1. KIn(CO3)2 [Cc]: ML-r²SCAN + SOC valence-band spin-splitting strength α$_{v}$ 0.061 eV Å
2. BAsH$_{9}$C$_{7}$O$_{7}$ [P2$_{1}$]: ML-r²SCAN + SOC valence-band spin-splitting strength α$_{v}$ 0.077 eV Å
3. silver cerium iodide (Ag2CeI6) [No. 12]: ML-r²SCAN + SOC valence-band spin-splitting strength α$_{v}$ 0.000 eV Å
4. La4LuBi7O18 [P1]: ML-r²SCAN + SOC valence-band spin-splitting strength α$_{v}$ 0.163 eV Å
5. SnGa$_{4}$As$_{2}$Se [I$\bar{4}$2m]: ML-r²SCAN + SOC valence-band spin-splitting strength α$_{v}$ 0.117 eV Å
6. RbB$_{4}$CN$_{3}$ [P$\bar{3}$c1]: ML-r²SCAN + SOC valence-band spin-splitting strength α$_{v}$ 0.000 eV Å
7. BiLaCdSnO$_{6}$ [P222]: ML-r²SCAN + SOC valence-band spin-splitting strength α$_{v}$ 0.086 eV Å
8. SnLiCs$_{2}$Br$_{5}$ [Cmc2$_{1}$]: ML-r²SCAN + SOC valence-band spin-splitting strength α$_{v}$ 0.135 eV Å
9. K6SrCa2Pb3O12 [P2/m]: ML-r²SCAN + SOC valence-band spin-splitting strength α$_{v}$ 0.000 eV Å
10. Fr2Nd2TeSe6 [Cmmm]: ML-r²SCAN + SOC valence-band spin-splitting strength α$_{v}$ 0.000 eV Å
11. SnHf$_{3}$Ba$_{4}$O$_{12}$ [P$\bar{1}$]: ML-r²SCAN + SOC valence-band spin-splitting strength α$_{v}$ 0.000 eV Å
12. NaLaHf2N4 [Cmcm]: ML-r²SCAN + SOC valence-band spin-splitting strength α$_{v}$ 0.000 eV Å
13. ordered Na$_{0.5}$K$_{1.5}$TiO$_{3}$ [C2/m]: ML-r²SCAN + SOC valence-band spin-splitting strength α$_{v}$ 0.000 eV Å
14. K3Rb3H3BrF2 [Fddd]: ML-r²SCAN + SOC valence-band spin-splitting strength α$_{v}$ 0.000 eV Å
15. ordered Cs1.5RbK0.5As [P3m1]: ML-r²SCAN + SOC valence-band spin-splitting strength α$_{v}$ 0.114 eV Å
16. GaBaAsO$_{5}$ [C2/c]: ML-r²SCAN + SOC valence-band spin-splitting strength α$_{v}$ 0.000 eV Å
17. Ca$_{2}$Ge$_{7}$P$_{16}$ [R$\bar{3}$]: ML-r²SCAN + SOC valence-band spin-splitting strength α$_{v}$ 0.000 eV Å
18. Cs2Ni3(P2O7)2 [P-1]: ML-r²SCAN + SOC valence-band spin-splitting strength α$_{v}$ 0.000 eV Å
19. Fr$_{3}$Rb$_{2}$IO$_{6}$ [C2/m]: ML-r²SCAN + SOC valence-band spin-splitting strength α$_{v}$ 0.000 eV Å
20. Mn$_{6}$Ca$_{10}$Sr$_{5}$N$_{18}$ [P2$_{1}$]: ML-r²SCAN + SOC valence-band spin-splitting strength α$_{v}$ 0.064 eV Å
21. CaSr3Pb2 [Pmc21]: ML-r²SCAN + SOC valence-band spin-splitting strength α$_{v}$ 0.330 eV Å
22. ordered BaS$_{0.8}$Se$_{0.2}$ [Immm]: ML-r²SCAN + SOC valence-band spin-splitting strength α$_{v}$ 0.000 eV Å
23. barium perrhenate [P2]: ML-r²SCAN + SOC valence-band spin-splitting strength α$_{v}$ 0.057 eV Å
24. UBa$_{2}$Na$_{2}$S$_{6}$ [C2/m]: ML-r²SCAN + SOC valence-band spin-splitting strength α$_{v}$ 0.000 eV Å